Rough figures, taken from calculations and perturbed at random

formula; space group; system; method; remark; result
4H-SiC; P63mc; B on Si's site next to Cl on C's site; approximate HSE06 hybrid DFT; -; Eb for (B(Si)-Cl(C))^{••} from B(Si)′ + Cl(C)^{•••} (isolated defects minus complex) 2.55 eV
CuAu-I ordered In0.5Ga0.5As; -; V(Ga)–Si(In), chemically ordered alloy; approximate HSE06 hybrid DFT; Si_In–v_Ga can rearrange into a lower defect; charge-state transition level (−/2−) under the CBM 0.14 eV
cubic scandium oxide; -; Zr(Sc)–F(O); approximate HSE06 hybrid DFT; -; charge-state transition level (0/−) referenced to the VBM 5.44 eV
wurtzite GaN; P63mc; Al on Ga's site next to Ca on Ga's site; approximate HSE06 hybrid DFT; -; charge-state transition level (+/0) referenced to the VBM 0.49 eV